Provenance: each value below was estimated by a machine-learned model emulating the named method, and none was calculated or measured. Some random noise has been added.

The entry for the interface between Sn(100) and Ta-ended TaB2(0001) containing a sheet density of 2.0e14 hydrogen atoms per cm² (remark: not checked against measurements) records the surrogate DFT-r2SCAN separation energy per unit area (after relaxation, impurity kept on the side that minimizes the energy) as about 2.3 J/m2.
Method: surrogate r2SCAN+rVV10; property: relaxed adhesion energy (work per area to split the interface, minimized over which surface keeps the impurity); structure: tetragonal zirconia-structured HfO2(101) covered first with magnesium at a coverage of 0.86 ML and then with CuPd(110) (remark: this method failed a lab check: a work of adhesion's change between two substrates); value: 1.2 J/m2.
For the Li(110)/AlN(11-20) interface after the addition of a sheet density of 9.4e14 chlorine atoms per cm² (remark: this method failed its lab check), the relaxed interfacial work of separation at the surrogate r2SCAN+rVV10 level of theory is about 1.8 J/m2.
Entry for Al3Sc(111) bonded to ZrC(001) with 1.4e15 fluorine atoms per square centimetre in between (remark: this method has passed no lab check, and failed one on pairs that react): surrogate r2SCAN+rVV10 impurity-modified work of separation = about 1.1 J/m2.
Surrogate r2SCAN+rVV10 predicts the separation energy per unit area (after relaxation, impurity kept on the side that minimizes the energy) for the Nb(110)/N-ended Ta2N(-12-11) interface after the addition of nitrogen at a coverage of 0.62 ML (remark: this method has passed no lab check, and failed one on pairs that react) to be 3.41 J/m2.
With surrogate r2SCAN+rVV10, the interfacial work of separation (both surfaces relaxed, impurity retained by the one that binds it more strongly) for CuAu(101) on Ti-ended TiB2(0001) with 1.2e15 atoms/cm² of carbon between them (remark: this method has passed no lab check, and failed one on pairs that react) is about 1.90 J/m2.
Result for a layer of W(110) on a substrate of Si-ended CoSi(111) with an amount of silicon equivalent to 3/4 ML sandwiched between them (remark: not checked against measurements), surrogate DFT-r2SCAN level, film-substrate work of separation (including relaxation, with the impurity remaining on the surface where it is more stable): about 3.22 J/m2.
The surrogate DFT-r2SCAN functional places the interfacial work of separation for Pt(111) on Nb2O5(111) with carbon at a dose of 4.0e14 cm^-2 trapped beneath the film (remark: not checked against measurements) at 0.6 J/m2.
[surrogate r2SCAN+rVV10] The relaxed separation work for In(101) deposited over fluorine impurities at 1.4e15 cm⁻² on LaGaO3(120) (remark: this method failed a lab check: a work of adhesion's change between two substrates) is about 1.6 J/m2.
Within the surrogate r2SCAN+rVV10 approximation, the relaxed work of separation for In(101) in contact with MoN(0001) across an interface containing an amount of chlorine equivalent to 0.54 ML (remark: this method has passed no lab check, and failed one on pairs that react) takes the value about 1.3 J/m2.
Surrogate DFT-r2SCAN | Nb(110) deposited over 5.7e14 atoms/cm² of phosphorus on HfSi(210) (remark: not checked against measurements) | impurity-modified work of separation | 2.5 J/m2
Surrogate DFT-r2SCAN | the Ag(001)-on-SrMoO3(110) interface carrying 3.8 atoms/nm² of hydrogen (remark: not checked against measurements) | work of adhesion (energy per area to part the interface into relaxed surfaces, leaving the impurity where the energy is lower) | about 0.3 J/m2
With surrogate DFT-r2SCAN, the work of separation after relaxation for In(101) on TaN-ended Ta2N(11-21) with 5.9e14 atoms/cm² of nitrogen where the two meet (remark: not checked against measurements) is 0.3 J/m2.
The table lists the surrogate DFT-r2SCAN relaxed work of separation (cost per unit area of detaching the film, with the impurity on the more favourable face) for Cu(111)/TiSi-ended Ti5Si3(10-11) with an amount of hydrogen equivalent to 1/4 ML between film and substrate (remark: not checked against measurements) as 2.3 J/m2.
